Machine-learning estimates, not calculations

With ML-estimated hybrid DFT (HSE06), we obtain for a lithium interstitial paired with a vanadium interstitial in polar orthorhombic HfO2 [Pca2_1] a binding energy (positive if they attract) (Li_i(+1) + vanadium_i(+2) → Li_i–vanadium_i(+3)) of -0.21 eV.
With ML-predicted hybrid DFT (HSE06), we obtain for a sulfur atom occupying a carbon lattice site paired with a zinc atom occupying a silicon lattice site in 3C-SiC [F-43m] a binding energy (positive if they attract) (S_C(+2) + Zn_Si(-2) → S_C–Zn_Si(0)) of 2.67 eV.